Estimates for ideal, clean interfaces

- Sr(001) on SiC(10−10) (4H structure): ML-r2SCAN+rVV10 (remark: this method failed its lab check) interfacial work of separation 2.22 J/m²
- Cmcm BaZnOS (010) deposited on R-3m RbLuSe2 (10-14): ML-r2SCAN+rVV10 interfacial work of separation 0.52 J/m²